Machine-learning estimates, not calculations

Formula; Space group; System; Functional; Result
4H-SiC; -; H interstitial beside a Cr interstitial; ML-HSE06; binding energy, neutral complex from neutral partners 2.79 eV
monoclinic ZrO2; -; extra Be atom between lattice sites and La at a site normally held by Zr side by side; surrogate HSE06; pair binding energy for a Fermi level at the conduction band's bottom 0.1 eV
zinc-blende InP; F-43m; one S atom in place of a host P atom next to a single As atom replacing In; estimated HSE06; neutral-state association energy 0.71 eV
wurtzite BeO; -; single Co interstitial and the Co_i defect side by side; estimated HSE06; binding energy of the pair in charge state +3 -1.18 eV